Estimated by a model fitted to DFT

Task: estimate the surrogate r2SCAN+rVV10 result for a hexagonal ZrB2(10-11)/orthorhombic AuSn4(010) junction.
Answer: interfacial work of separation 1.94 J/m²

Q: What does surrogate r2SCAN+rVV10 give for a cubic Cu(100)/cubic ThTe(110) junction?
A: The interfacial work of separation is 2.19 J/m².

Q: What does surrogate r2SCAN+rVV10 give for a rhombohedral GaF3(10-14)/cubic PbTe(100) junction?
A: The interfacial work of separation is 0.52 J/m².

Q: What does surrogate r2SCAN+rVV10 give for a tetragonal NbGa3(112)/rhombohedral NaRhO2(0001) junction (remark: this method failed a lab check: work of separation)?
A: The interfacial work of separation is 0.8 J/m².

Task: estimate the surrogate r2SCAN+rVV10 result for Im-3m Li(110) on Fm-3m CaF2(111) (remark: this method failed a lab check: work of separation).
Answer: interfacial work of separation 0.56 J/m²

Q: What does surrogate r2SCAN+rVV10 give for a cubic SrTl(110)/hexagonal ThIr5(10-10) junction?
A: The interfacial work of separation is 2.85 J/m².

Q: What does surrogate r2SCAN+rVV10 give for a tetragonal NbAs(101)/cubic MgRh2O4(110) junction (remark: this method failed a lab check: work of separation)?
A: The interfacial work of separation is 3.52 J/m².

Task: estimate the surrogate r2SCAN+rVV10 result for a tetragonal TaAs(001)/tetragonal TbAsO4(110) junction (remark: this method failed a lab check: work of separation).
Answer: interfacial work of separation 1.95 J/m²